Task: estimate the ML-r2SCAN result for TiGe(100) surface [Fm-3m].
Answer: work function Φ 4.58 eV

Q: What does ML-r2SCAN give for Au3Cu4Pt(101) surface [I4/mmm]?
A: The work function Φ is 4.83 eV.

Task: estimate the ML-r2SCAN result for Zr2ScC(100) surface [Cmcm].
Answer: work function Φ 3.35 eV

Task: estimate the ML-r²SCAN+rVV10 result for HfAsSe(102) surface [P4/nmm].
Answer: work function Φ 4.48 eV

Task: estimate the ML-r²SCAN+rVV10 result for ZrY7TeS7(10-14) surface [R3m].
Answer: work function Φ 2.71 eV

Task: estimate the ML-r2SCAN result for Rh4Ca5(121) surface [Pnma].
Answer: work function Φ 2.85 eV

Task: estimate the ML-r2SCAN result for Al2N3(10-12) surface [P63/mcm].
Answer: work function Φ 4.91 eV

Q: What does ML-r2SCAN give for Pd5CaC3(3-2-12) surface [P-3]?
A: The work function Φ is 4.09 eV.

Q: What does ML-r2SCAN give for the (001) surface of TbMn2Sb2 [I4/mmm]?
A: The work function Φ is 2.88 eV.

Task: estimate the ML-r2SCAN result for Hf2Si3(111) surface [Pmma].
Answer: work function Φ 4.24 eV

Task: estimate the ML-r2SCAN result for Zn3PtV(0001) surface [R-3m].
Answer: work function Φ 4.44 eV

Task: estimate the ML-r²SCAN+rVV10 result for Pd3Hf2(116) surface [I-4m2].
Answer: work function Φ 4.14 eV